Estimates only: a machine-learned model predicted what each named method would give, and no value below is a calculation or measurement. Some random noise has been added.

Note that the surrogate r²SCAN+rVV10 work of separation (relaxed, with the impurity staying on whichever surface gives the lower energy) for Cu(111) on B-terminated aluminium diboride-type TaB2(0001) with boron at 6.7 atoms per nm² between them (remark: this method has passed no lab check, and failed one on pairs that react) is 2.3 J m-2.
For a palladium–tellurium defect pair (Pdᵢ–Te_{O}) in HfO₂ (Pca2₁), the binding energy (neutral pair from neutral constituents, positive = bound) at the surrogate HSE06 level of theory is about 1.2 eV.
Property: pairing energy (positive if bound) for neutral defects; system: an oxygen monovacancy adjacent to a nitrogen-on-oxygen substitution (V_O–N_O) in cuprite cuprous oxide; surrogate HSE06 value: 0.8 eV.
The work of separation obtained with surrogate r2SCAN for the Al3Sc(111)-on-rhombohedral trifluoride-type AlF3(01-12) interface carrying 7.6 atoms of silicon per square nanometre (remark: not checked against measurements) is about 0.4 J m-2.
[surrogate r2SCAN] The best-site segregation energy for zinc at an interstitial site at the plane of contact between a-Sc0.9Al0.1O1.5 and Si(100) (remark: an idealized interface; a learned potential made the glass) is -2.3 eV.
For the relaxed work of separation of the Co(0001)/Ti-terminated tetragonal perovskite-type PbTiO3(100) junction incorporating 13.8 atoms/nm² of aluminum (remark: this method failed a lab check: a work of adhesion's change between two substrates), surrogate r²SCAN+rVV10 yields 1.2 J m-2.
[surrogate r2SCAN] The minimum segregation energy (interface minus semiconductor interior, at the most favourable site) for an interface between V5Si3 and SiGe(100) containing a single sulfur interstitial (remark: an idealized interface) is about -3.2 eV.
System: the Cu3Au(111)/TiSi2(111) (C49 type) junction incorporating 8.0 atoms/nm² of sulfur (remark: not checked against measurements); functional: surrogate r2SCAN; relaxed work of separation: 0.7 J m-2.
The table lists the surrogate HSE06 pairing energy (positive means attraction) for neutral defects for Nb_Ge-Nb_i in diamond-cubic germanium (Fd-3m, #227) as 2.08 eV.
For F on S's site next to Sb on S's site in 2H-MoS2 (P63/mmc), surrogate HSE06 gives the binding energy of the complex (neutral pair from neutral constituents, positive = bound) as 1.1 eV.
[surrogate r2SCAN] The separation energy per unit area (after relaxation, impurity kept on the side that minimizes the energy) for a layer of Ti(0001) on a substrate of Ga-terminated 211 MAX-type Ti2GaC(0001) with manganese at a coverage of 0.14 ML sandwiched between them (remark: not checked against measurements) is about 3.8 J m-2.
Surrogate HSE06 puts the Eb for neutral pair from neutral constituents (energy released on pairing) for the Cl–Fe complex (Clᵢ–Feᵢ) in α-SnO (P4/nmm) at 0.4 eV.
